Machine-learning estimates, not calculations

surrogate r2SCAN+rVV10 gives cubic CoSi(110) grown on cubic BaF<sub>2</sub>(110) (remark: this method failed a lab check: work of separation) a work of separation of 0.81 J/m². surrogate r2SCAN+rVV10 gives orthorhombic Ru<sub>5</sub>Si<sub>3</sub>(010) grown on cubic Fe(111) a work of separation of 4.3 J/m². surrogate r2SCAN+rVV10 gives monoclinic Nb<sub>6</sub>C<sub>5</sub>(110) grown on tetragonal TiH<sub>2</sub>(101) a work of separation of 2.7 J/m². surrogate r2SCAN+rVV10 predicts that monoclinic Ag<sub>2</sub>SiS<sub>3</sub>(001) grown on tetragonal InGaSb<sub>2</sub>(100) [zincblende (110)] has a work of separation of 0.46 J/m².